compound  theory  remark  result
GaSb/Hg0.4375Zn0.5625Se0.125Te0.875 heterojunction on a (001) In0.625Al0.375As substrate  ML-HSE06 with spin–orbit coupling  this method failed a lab check  conduction-band offset (Hg0.4375Zn0.5625Se0.125Te0.875 minus GaSb) -0.40 eV
Ga0.75In0.25Sb/Al0.6875In0.3125Sb heterojunction on a (110) GaSb substrate  ML-HSE06 with spin–orbit coupling  this method failed a lab check  conduction-band offset (In0.3125Al0.6875Sb minus In0.25Ga0.75Sb) 0.45 eV
Ge/Si0.5Ge0.375Sn0.125 heterojunction on a (110) GaAs substrate  ML-HSE06 with spin–orbit coupling  this method failed a lab check  conduction-band offset (Si0.5Ge0.375Sn0.125 minus Ge) -0.15 eV
Ge0.9375Sn0.0625/AlAs0.9375P0.0625 on GaAs(001)  ML-HSE06 with spin–orbit coupling  this method failed a lab check  conduction-band offset (AlAs0.9375P0.0625 minus Ge0.9375Sn0.0625) 0.01 eV
Ga0.1875In0.8125As/GaP0.1875As0.8125 heterojunction on a (001) InP substrate  ML-HSE06 with spin–orbit coupling  this method failed a lab check  conduction-band offset (GaAs0.8125P0.1875 minus In0.8125Ga0.1875As) 0.44 eV
AlSb0.0625As0.9375/Al0.5625Ga0.4375As0.4375Sb0.5625 heterojunction on a (001) GaAs substrate  ML-HSE06 with spin–orbit coupling  this method failed a lab check  conduction-band offset (Al0.5625Ga0.4375As0.4375Sb0.5625 minus AlAs0.9375Sb0.0625) 0.16 eV
Al0.6875In0.3125P/Ga0.375Al0.625P heterojunction on a (001) In0.375Al0.625As substrate  ML-HSE06 with spin–orbit coupling  this method failed a lab check  conduction-band offset (Al0.625Ga0.375P minus In0.3125Al0.6875P) -0.14 eV
ZnTe0.1875S0.8125/Ge0.4375Si0.5625 heterojunction on a (110) Ge substrate  ML-HSE06 with spin–orbit coupling  this method failed a lab check  conduction-band offset (Si0.5625Ge0.4375 minus ZnS0.8125Te0.1875) -0.11 eV
Ga0.5In0.5As/Ga0.5625In0.4375As heterojunction on a (001) GaAs substrate  ML-HSE06 with spin–orbit coupling  this method failed a lab check  conduction-band offset (In0.4375Ga0.5625As minus In0.5Ga0.5As) 0.01 eV
In0.0625Al0.9375As0.9375P0.0625/GaAs on In0.625Al0.0625Ga0.3125As0.625P0.375(001)  ML-HSE06 with spin–orbit coupling  this method failed a lab check  conduction-band offset (GaAs minus In0.0625Al0.9375As0.9375P0.0625) -0.35 eV
In0.5Al0.125Ga0.375P/Al0.25Ga0.75As0.875Sb0.125 heterojunction on a (001) GaAs substrate  ML-HSE06 with spin–orbit coupling  this method failed a lab check  conduction-band offset (Al0.25Ga0.75As0.875Sb0.125 minus In0.5Al0.125Ga0.375P) -0.05 eV
Ga0.3125Al0.6875Sb/Al0.5In0.5P heterojunction on a (001) InP substrate  ML-HSE06 with spin–orbit coupling  this method failed a lab check  conduction-band offset (In0.5Al0.5P minus Al0.6875Ga0.3125Sb) -0.29 eV